# Estimates from a network trained on simulations for materials that may not exist (not calculations)

With ML-DFT-r2SCAN, we obtain for ZrFe7Ir24 (space group I4/mmm) a saturation magnetization of 0.004 T.